Estimated by a model fitted to DFT

ThTe (110) (Pm-3m) on a Co2AlSi2 (01-11) (P-3m1) substrate / ML-r2SCAN+rVV10 / ideal work of separation: 2.52 J m⁻²